According to ML-r2SCAN with HSE06 band edges, TiGa3 on AlN(10-10) (remark: this method failed a lab check) has a p-SBH of 3.3 eV.
According to ML-r2SCAN with HSE06 band edges, a Zr₂Si/H-terminated diamond(110) Schottky junction (remark: this method failed a lab check) has a p-SBH of 0.7 eV.
At the ML-r2SCAN with HSE06 band edges level, a Mo₃Ge/AlN(0001) Schottky junction (remark: this method failed a lab check) shows a p-SBH of 3.2 eV.
According to ML-r2SCAN with HSE06 band edges, TaNi3 on InGaAs2(001) (remark: this method failed a lab check) has a p-SBH of 0.5 eV.
According to ML-r2SCAN with HSE06 band edges, a Ti₂N/In₂AsP(110) Schottky junction (remark: this method failed a lab check) has a p-SBH of 0.8 eV.
According to ML-r2SCAN with HSE06 band edges, a Mg₂La/Ge(111) Schottky junction (remark: this method failed a lab check) has a p-SBH of 0.2 eV.
At the ML-r2SCAN with HSE06 band edges level, a ZrNi₂Ga/Si(111) Schottky junction, with Cl segregation (remark: this method failed a lab check) shows a p-SBH of 0.7 eV.
According to ML-r2SCAN with HSE06 band edges, a Ru₂B₃/O-terminated diamond(100) Schottky junction (remark: this method failed a lab check) has a p-SBH of 2.2 eV.
According to ML-r2SCAN with HSE06 band edges, a ScNiGa₂/GaAs(110) Schottky junction (remark: this method failed a lab check) has a p-SBH of 0.8 eV.
According to ML-r2SCAN with HSE06 band edges, a Zr₂Cu/4H-SiC(0001) Schottky junction (remark: this method failed a lab check) has a p-SBH of 2.1 eV.
According to ML-r2SCAN with HSE06 band edges, a ScAs/GaN(101̄0) Schottky junction (remark: this method failed a lab check) has a p-SBH of 2.3 eV.
At the ML-r2SCAN with HSE06 band edges level, a ScZn/AlGaSb₂(001) Schottky junction (remark: this method failed a lab check) shows a p-SBH of 0.6 eV.